Neural-network predictions (not first-principles results).

Calculations on a film of YGa2 on BeTe(110) with ML-r2SCAN yield a specific interfacial energy of 0.03 J/m². Calculations on Ba4Zr3TiO12 (space group #229) with ML-r2SCAN+rVV10 yield an average electron effective mass of 0.82 m0. With ML-HSE06, we obtain for GeTe2F12 (space group #58) an ion-clamped dielectric constant of 2.21. Calculations on Pd(111) bonded to ZnO(11−20) with ML-r2SCAN+rVV10 (remark: this method failed a lab check) yield an interface separation energy of 1.55 J/m².